Cr₁₅Se₁₉ (R3̄c, rhombohedral) was studied in ML-HSE, where its predicted band gap equals 0.0 eV.

ScNb(BBr₃)₂ (R3̄, rhombohedral) was studied in ML-HSE, where its predicted band gap equals 1.8 eV.

CaAl₃SiN₅ (P2₁, monoclinic) was studied in ML-DD-r2SCANH, where its predicted band gap equals 5.8 eV.

Within ML-HSE, Ra₄Te₃ (R3̄m, rhombohedral) is found to have a predicted band gap of 0.0 eV.

YMo₃(BO₃)₄ (R32, rhombohedral) was studied in ML-HSE, where its predicted band gap equals 3.9 eV.

Cs₃KRb₄NaAgCl₁₀ (C2, monoclinic) was studied in ML-HSE, where its predicted band gap equals 5.0 eV.

Within ML-HSE06 with spin-orbit coupling, Sc₁₀In₅Ga₂Se₃ (R3m, rhombohedral) is found to have a predicted band gap of 0.0 eV.

As2Te2O9 (R-3c) was studied in ML-HSE, where its predicted band gap equals 3.8 eV.

Within ML-HSE, GeZr₂Ni₂Pd₂Sb₄ (Pm, monoclinic) is found to have a predicted band gap of 0.0 eV.

Within ML-HSE, K₂MnV₂O₇ (C2/c, monoclinic) is found to have a predicted band gap of 3.3 eV.

Within ML-HSE, (H₃O)Cl·2H₂O (Cc, monoclinic) is found to have a predicted band gap of 6.9 eV.

Within ML-HSE, NaLiSnBr₄ (Imma, orthorhombic) is found to have a predicted band gap of 3.4 eV.